Machine-learning estimates, not calculations

estimated HSE06 run on bulk hexagonal BN, nearest-neighbor pair of a Fe interstitial and a Si atom occupying a B site finished: reaction energy gain for Si_B(+1) + Fe_i(+1) → Si_B–Fe_i(+2) = -0.93 eV
estimated HSE06 run on HfZrO4 (Pc), Co at an interstitial site directly beside interstitial Co, an ordered alloy finished: binding energy (positive if they attract) (Fermi level at the conduction band's bottom) = 0.5 eV
estimated HSE06 run on hexagonal La2O3, complex of manganese on the lanthanum site and a vacant oxygen site finished: binding energy (positive if they attract) (Fermi level at the conduction band's bottom) = 0.25 eV
ML-estimated HSE06 run on sapphire (Al2O3), Hf atom occupying an Al site paired with an extra, interstitial Cu atom finished: binding energy (positive if they attract) (Hf_Al(-1) + Cu_i(-1) → Hf_Al–Cu_i(-2)) = 1.55 eV
ML-predicted HSE06 run on fluorite CaF2, O at a F site paired with an extra, interstitial Cu atom finished: neutral complex dissociation energy = 5.16 eV
estimated HSE06 run on wurtzite AlN, B on Al's site next to interstitial Mn finished: energy released by the reaction B_Al(0) + Mn_i(+3) → B_Al–Mn_i(+3) = 1.6 eV
ML-HSE06 run on monoclinic HfO2 (P21/c), Y_Hf-O_i complex finished: energy lowering upon pairing, Y_Hf(-1) + O_i(-2) → Y_Hf–O_i(-3) = -0.07 eV
surrogate HSE06 run on 2H-MoS2, complex of a Mo interstitial and an extra, interstitial Ni atom finished: binding energy at E_F = the conduction band's bottom = 0.41 eV
surrogate HSE06 run on silicon, nearest-neighbour pair of the B-on-Si substitution and the Pd-on-Si substitution finished: binding energy (positive if they attract) (B_Si(-1) + Pd_Si(+1) → B_Si–Pd_Si(0)) = 0.45 eV
ML-predicted HSE06 run on 3C-SiC, Al_C-Ge_Si complex finished: energy released by the reaction Al_C(-1) + Ge_Si(0) → Al_C–Ge_Si(-1) = -0.06 eV
ML-predicted HSE06 run on wurtzite ZnO, nearest-neighbor pair of substitutional Zn on the O sublattice and Be replacing a Zn atom finished: equilibrium binding energy at mid-gap = 1.13 eV
estimated HSE06 run on zinc-blende InP, 1NN complex of Mg substituting for In with the Ba-on-In substitution finished: binding energy (positive if they attract) (Ba_In(+1) + Mg_In(-1) → Ba_In–Mg_In(0)) = 0.54 eV
ML-predicted HSE06 run on cubic Y2O3 (Ia-3), Ag on Y's site next to Fe on Y's site finished: complex binding energy with E_F at the conduction band's bottom = -0.59 eV
ML-predicted HSE06 run on hafnon, HfSiO4, Zr at a Hf site paired with a V_O vacancy finished: binding energy (positive if they attract) (Zr_Hf(-1) + v_O(0) → Zr_Hf–v_O(-1)) = 0.49 eV
ML-HSE06 run on β-Ga2O3, Nb atom occupying a Ga site paired with interstitial Cu finished: binding energy of the pair in charge state +4 = -1.21 eV
surrogate HSE06 run on rutile TiO2, Ca on Ti's site next to interstitial C finished: binding energy of the pair in charge state -2 = 0.31 eV
ML-HSE06 run on zinc-blende GaAs (F-43m), Li on Ga's site next to interstitial O finished: binding energy at E_F = the conduction band's bottom = 0.33 eV
surrogate HSE06 run on β-Si3N4, As on N's site next to Hf on Si's site finished: binding energy when E_F lies at the conduction band's bottom = 0.54 eV
ML-estimated HSE06 run on 2H-WSe2, As on the Se sublattice paired with a single Te atom replacing Se at nearest-neighbour distance finished: binding energy in the neutral charge state = 0.01 eV
ML-predicted HSE06 run on α-quartz SiO2 (P3221), Be at a site normally held by Si and Ge occupying one Si site side by side finished: binding energy (Fermi level at the conduction band's bottom) = -0.44 eV
ML-predicted HSE06 run on crystalline InGaZnO4, with Ga and Zn ordered in rows, first-neighbour pair formed by the S-on-O substitution and the Mg_In substitutional defect finished: binding energy (Fermi level at the conduction band's bottom) = 0.08 eV
ML-HSE06 run on cuprite Cu2O, Cl_O-Cr_i complex finished: energy gain upon Cl_O(-1) + Cr_i(+1) → Cl_O–Cr_i(0) = 0.8 eV
estimated HSE06 run on rutile SnO2, first-neighbour pair formed by an extra F atom between lattice sites and Cl at a site normally held by O finished: binding energy (positive if they attract) (Cl_O(+1) + F_i(+1) → Cl_O–F_i(+2)) = 0.49 eV
estimated HSE06 run on orthorhombic Si2N2O, C on N's site next to Se on O's site finished: charge-conserving binding energy for C_N(0) + Se_O(0) → C_N–Se_O(0) = 0.24 eV
ML-estimated HSE06 run on rhombohedral LaAlO3, Ga on Al's site next to I on O's site finished: fixed-charge binding energy (q = +4) = 0.15 eV
estimated HSE06 run on tungstenite (WS2) (P63/mmc), F_i-O_i pair finished: binding energy (Fermi level at mid-gap) = 0.37 eV
estimated HSE06 run on zinc-blende AlAs (F-43m), P on Al's site next to Sr on Al's site finished: reaction energy gain for P_Al(+1) + Sr_Al(-1) → P_Al–Sr_Al(0) = 0.7 eV
surrogate HSE06 run on hexagonal GaN, V_Ga defect immediately neighbouring In at a site normally held by Ga finished: binding energy with pair and constituents neutral = 0.11 eV
ML-HSE06 run on alpha-SnO, Si_Sn-Ta_Sn complex finished: E_B (neutral) = 0.08 eV
ML-estimated HSE06 run on cubic diamond (C), interstitial C next to interstitial Na finished: defect-pair binding energy for C_i(0) + Na_i(+1) → C_i–Na_i(+1) = 1.38 eV
surrogate HSE06 run on zinc-blende GaSb (F-43m), Ga on Sb's site next to N on Sb's site finished: complex binding energy with E_F at mid-gap = 0.13 eV
ML-HSE06 run on bixbyite In2O3 (Ia-3), N on O's site next to interstitial Ni finished: binding energy when E_F lies at the conduction band's bottom = 0.85 eV